Estimated by a model fitted to DFT

According to ML-estimated r2SCAN+rVV10, cubic Ir(111) grown on tetragonal Nb3Si2(110) has an ideal work of separation (W_sep) of 5.66 J/m2.

According to ML-estimated r2SCAN+rVV10, Im-3m Mo(100) on P42/mnm CrO2(100) has an ideal work of separation (W_sep) of 3.22 J/m2.